Surrogate-model predictions

Task: estimate the surrogate HSE06 result for the nearest-neighbour pair of the Zr monovacancy and an extra Fe atom between lattice sites in monoclinic ZrO2.
Answer: binding energy (positive if they attract) (between neutral defects) 6.13 eV